Surrogate-model predictions for materials that may not exist.

Calculations on hexagonal Mg4NbIn6CoSn2 (P6_322, hexagonal) with ML-r2SCAN yield a free-carrier plasma energy without interband screening of 3.27 eV.

With ML-r2SCAN, we obtain for monoclinic La5Mg2Zn5Si4 (P2/m, monoclinic) a free-carrier plasma energy without interband screening of 2.20 eV.

Calculations on Sc6Mg23Ge (Fm-3m) with ML-r2SCAN yield a free-carrier plasma energy without interband screening of 2.57 eV.

With ML-r2SCAN, we obtain for monoclinic Y6RhP2Se3 (C2/m, monoclinic) a free-carrier plasma energy without interband screening of 2.39 eV.

With ML-r2SCAN, we obtain for tetragonal Ca2PdAg3Ti4 (P-4m2, tetragonal) a free-carrier plasma energy without interband screening of 2.58 eV.

With ML-r2SCAN, we obtain for orthorhombic La4Mg5Ag2Sn3 (Cmcm, orthorhombic) a free-carrier plasma energy without interband screening of 1.88 eV.

With ML-r2SCAN, we obtain for Pd7SbAs2 (I4/mmm) a free-carrier plasma energy without interband screening of 4.40 eV.

Calculations on orthorhombic trinickel diarsenide (Ibam, orthorhombic) with ML-r2SCAN yield a free-carrier plasma energy without interband screening of 4.19 eV.

With ML-r2SCAN, we obtain for rhombohedral Zr4N2Cl (R-3m, rhombohedral) a free-carrier plasma energy without interband screening of 2.87 eV.

Calculations on cubic Zr2AuPdCu2Al2 (P23, cubic) with ML-r2SCAN yield a free-carrier plasma energy without interband screening of 2.99 eV.

With ML-r2SCAN, we obtain for BaSr3In4 (P4/mmm) a free-carrier plasma energy without interband screening of 4.39 eV.

Calculations on orthorhombic PrPdGa (Amm2, orthorhombic) with ML-r2SCAN yield a free-carrier plasma energy without interband screening of 3.03 eV.

With ML-r2SCAN, we obtain for cubic TiTaVCo (F-43m, cubic) a free-carrier plasma energy without interband screening of 4.23 eV.

Calculations on tetragonal Rh3Ni2 (P4/mbm, tetragonal) with ML-r2SCAN yield a free-carrier plasma energy without interband screening of 5.63 eV.

With ML-r2SCAN, we obtain for tetragonal Ta2AgPt9 (P4/mmm, tetragonal) a free-carrier plasma energy without interband screening of 3.16 eV.

Calculations on tetragonal Ca2RuZnN (P4/mmm, tetragonal) with ML-r2SCAN yield a free-carrier plasma energy without interband screening of 4.92 eV.